Q: What does ML-r²SCAN+rVV10 give for monoclinic Cu2ZrI6 in Pc?
A: The bulk modulus B is 14 GPa.

Task: estimate the ML-r²SCAN+U result for triclinic Ca2MgCd2AgF18 in P-1.
Answer: bulk modulus B 34 GPa